Machine-learning estimates, not calculations

Formula & Method & Remark & Work of interfacial separation [J/m^2] \\
\hline
film of tetragonal TiAlN₂(001) [rock salt (100)] on cubic BaSnO₃(100) & ML-r²SCAN+rVV10 & this method failed a lab check: work of separation & 3.9 \\
Fm-3m TbAs(100) on Fm-3m Co2MnSi(110) & ML-r²SCAN+rVV10 & - & 2.1 \\
R-3m Ti5Al2C3(0001) on Pm-3m TmMg(100) & ML-r²SCAN+rVV10 & - & 3 \\
film of C40 TaGe₂(101̄1) on tetragonal TiAl(101) & ML-r²SCAN+rVV10 & - & 3.1 \\